Estimated by a model fitted to DFT

crystal, symmetry, system, functional, remark, result
4H-SiC, -, Cl on the Si sublattice as a nearest neighbour of a vacancy left by a missing C atom, estimated HSE06, -, binding energy with pair and constituents neutral 3.89 eV
monoclinic HfO2, -, complex of Cu at a Hf site and a F atom at an interstitial site, ML-predicted HSE06, -, binding energy (positive if they attract) (Cu_Hf(-1) + F_i(-1) → Cu_Hf–F_i(-2)) 0.98 eV
theta-Al2O3, C2/m, nearest-neighbour configuration of N at a site normally held by O and Zr on the Al sublattice, ML-HSE06, shallow levels aren't counted, transition level above valence band (+1/0) 1.53 eV
α-quartz SiO2, -, Fe_Si substitutional defect directly beside the H interstitial, surrogate HSE06, shallow levels aren't counted, transition level for +1/0 relative to the VBM 0.88 eV
wurtzite GaN, P63mc, vacancy of Ga next to a vacancy of Ga, ML-estimated HSE06, -, "energy lowering upon pairing, v_Ga(0) + v_Ga(+1) → v_Ga–v_Ga(+1) 1 eV"